Machine-learning estimates for known or invented materials (not first-principles results)

We ran ML-r2SCAN+rVV10 on amorphous Ta63Ag37 oxide (remark: a learned potential made the glass) and found that its ΔE<sub>form</sub> is -2.53 eV/atom. We ran ML-r2SCAN+rVV10 on Se<sub>60</sub>La<sub>27</sub>Sb<sub>13</sub> glass (remark: a learned potential made the glass) and found that its ΔE<sub>form</sub> is -1.30 eV/atom.